triclinic AgPtLa3 (P-1, No. 2); ML-r2SCAN; shear modulus: 11.8 GPa
P-4m2 HgCdTe2(100) [zincblende (110)]/P4_2/nmc zirconia(101) heterostructure; ML-r2SCAN+rVV10 with HSE06 band edges; valence offset (film less substrate): 3.25 eV
orthorhombic InLa2Ge2 (Pbam, No. 55); ML-r2SCAN; phonon-limited resistivity at 300 K: 86 μΩ cm
HfMoTc (Imma); ML-r2SCAN; shear modulus: 57 GPa
TmOsB4 (Pbam); ML-r2SCAN (remark: 4f levels left out); estimated band gap: 0.00 eV
triclinic Mo13O33 (P1, No. 1); ML-r2SCAN; mean electron effective mass: 3.2 m_e
monoclinic Sn9Sb2O15 (P2/c, No. 13); ML-r2SCAN+rVV10; hole mass: 1.90 m_e
amorphous In-Sn-Mg-Zn-O (cation ratio In:Sn:Mg:Zn = 42:24:19:15); ML-r2SCAN+rVV10 (remark: a learned potential made the glass); formation energy: -1.92 eV/atom
KTa0.75Nb0.25O3/PbSn0.25Ti0.75O3 heterojunction (substrate: BaSnO3(001)); an ML model of a dielectric-dependent hybrid + spin-orbit coupling (remark: this method failed a lab check); hole barrier from the first layer into the second: -0.61 eV
amorphous Na-Si-O (cation ratio Na:Si = 61:39); ML-r2SCAN (remark: a learned potential made the glass); static dielectric constant: 6.45
Pmmn CuTe(001) on I4/mmm TiAl3(001); ML-r2SCAN+rVV10 (remark: this method failed a lab check); work of separation: 1.40 J/m²
amorphous Si58Ti42 oxide; ML-r2SCAN+rVV10 (remark: a learned potential made the glass); Young's modulus: 68 GPa
cubic AgCsF6 (Pa-3, No. 205), evaluated at temperature T = 300 K; ML-r2SCAN; isotopically pure lattice thermal conductivity: 0.73 W/(m K)
monoclinic Ga3ZnCdAs3S2 (Cm, No. 8); ML-r2SCAN; electronic permittivity by r2SCAN: 8.8
BaTiO3/NaSbO3 on SrTiO3(001); an ML model of a dielectric-dependent hybrid + spin-orbit coupling (remark: this method failed a lab check); hole barrier from the first layer into the second: 1.14 eV
Cs3TcO5 (P212121); ML-r2SCAN0 (remark: without LO-TO splitting); highest zone-center phonon frequency: 910 cm-1
amorphous Hf60Sr29Ba11 oxide; ML-r2SCAN+rVV10 (remark: a learned potential made the glass); formation energy: -3.58 eV/atom
tetragonal AgZr2 (001) surface (I4/mmm, No. 139); ML-r2SCAN; surface energy: 1.41 J/m2
hexagonal Al5Ba5Ge (10-10) surface (P-6m2, No. 187); ML-r2SCAN; surface energy: 0.55 J/m2
α-lithia, H interstitial defect; ML-r2SCAN with HSE06 band edges (remark: further charges may be stable); transition level above valence band (0/-1): 4.41 eV
monoclinic PdLa4S7 (C2/m, No. 12); ML-r2SCAN, quasi-harmonic to first order; mean linear thermal expansion at 300 K by r2SCAN: 11.4 10⁻⁶/K
tetragonal Al3Pt12Sb (P4/mmm, No. 123); ML-r2SCAN; estimated band gap: 0.00 eV
orthorhombic CdNa2O2 (Immm, No. 71); ML-r2SCAN+U; bulk modulus: 63 GPa
HfTiCo2Cu2In2 (P-4m2); ML-r2SCAN; shear modulus: 66 GPa